Calculated results with some random noise added

We ran approximate HSE06 on a V_In vacancy paired with a hydrogen atom at an interstitial site in bixbyite In2O3 (remark: the host may rearrange around v_In–H_i(+1)) and found that its binding energy (positive if they attract) (v_In(0) + H_i(+1) → v_In–H_i(+1)) is 0.76 eV.
When Ca substituting for Hf immediately neighbouring the Zr-on-Hf substitution in monoclinic HfO2 (P21/c) is calculated with approximate HSE06 (remark: the host may rearrange around Ca_Hf–Zr_Hf(0)), the 0/-2 thermodynamic level below the CBM is 4.37 eV.
We ran approximate HSE06 on the H interstitial in the first coordination shell of Ti on the Al sublattice in wurtzite AlN and found that its energy of the 0/-1 transition above the valence band top is 4.44 eV.
When a missing O atom beside a C atom occupying an O site in low quartz (SiO2) is calculated with approximate HSE06 (remark: C_O–v_O(0) has rearranged away from the named sites), the binding energy for E_F pinned at mid-gap is 1.06 eV.
When a complex of one As atom in place of a host Si atom and the C_Si substitutional defect at nearest-neighbour separation in diamond cubic Si is calculated with approximate HSE06, the pair binding energy at total charge 0 is 0.35 eV.
When N occupying one Ge site and a vacancy on the Ge sublattice side by side in diamond-cubic Ge (Fd-3m) is calculated with approximate HSE06, the reaction energy gain for N_Ge(0) + v_Ge(-2) → N_Ge–v_Ge(-2) is 1.84 eV.
When a single Ti atom replacing Al directly beside one Si atom in place of a host Al atom in α-Al2O3 (R-3c) is calculated with approximate HSE06, the -1/-2 level relative to the VBM is 7.39 eV.
When the Si_Sc substitutional defect paired with a single Sc vacancy at nearest-neighbour distance in cubic Sc2O3 (Ia-3) is calculated with approximate HSE06 (remark: the host may rearrange around Si_Sc–v_Sc(+2); the host may rearrange around Si_Sc–v_Sc(+1)), the ε(+2/+1) referenced to the valence band edge is 0.83 eV.
We ran approximate HSE06 on a missing zinc atom in sphalerite ZnSe and found that its ε(-1/-2) measured down from the conduction band edge is 1.7 eV.
When a vacant Si site beside a C atom occupying a Si site in beta-Si3N4 is calculated with approximate HSE06 (remark: the host may rearrange around C_Si–v_Si(-1); the host may rearrange around C_Si–v_Si(-2); C_Si–v_Si can rearrange into a lower defect), the (-1/-2) level measured from the valence band maximum is 1.75 eV.
When a complex of one F atom in an interstitial position and substitutional C on the N site at nearest-neighbour separation in α-GaN is calculated with approximate HSE06 (remark: C_N–F_i can rearrange into a lower defect; F_i can rearrange into a lower defect), the binding energy when E_F lies at mid-gap is 0.82 eV.
When the Be_C-C_i pair in diamond (C) is calculated with approximate HSE06 (remark: Be_C–C_i(0) has rearranged away from the named sites), the 0/-2 level, VBM-referenced is 3.95 eV.